orthorhombic La₃Ag₄Ga₄ (Immm, orthorhombic) by ML-r2SCAN => interband ε2 (2 eV) 12.4
monoclinic LaTa₃O₉ (C2/m, monoclinic) by ML-r2SCAN => volume 13.0 Å³ per atom
monoclinic Y₇MnCr₄In₂₈Ag₇Pd₁₄ (C2, monoclinic) by ML-r2SCAN => resistivity times mean free path 30.2 ×10⁻¹⁶ Ω m²
monoclinic HgV₆O₁₅ (Cm, monoclinic) by ML-r2SCAN+U => log moment slope with log volume 0.18
TaTlSe12 (Fm-3m) by ML-r2SCAN => longitudinal sound speed 2.50 km/s
monoclinic CaZn₃Ge₂ (C2/m, monoclinic) by ML-r2SCAN => colour CIELAB (L*) 79.8
cubic Cs₂ZnCoF₆ (Fm3̄m, cubic) by ML-r2SCAN+U => distance to the next valence band of its spin 0.008 eV
triclinic Ba₈Sr₇MoO₄(O₂)₁₄ (P1, triclinic) by ML-r2SCAN => strongest infrared line 314 cm-1
trigonal Ca₃Cu₈In (P3m1, trigonal) by ML-r2SCAN => unscreened plasma energy of free electrons 3.59 eV
Ho2ZrZnIrAu9 (I41md) by ML-r2SCAN => width of hyperbolic range 0.000 eV
triclinic Mg₂ScSbO₆ (P1, triclinic) by ML-r2SCAN+U => Young's modulus 240 GPa
orthorhombic CuSnZrS₄ (Imma, orthorhombic) by ML-r2SCAN (remark: probably metallic, and in good metals electrons carry most of the heat) => minimum lattice thermal conductivity 0.764 W/(m K)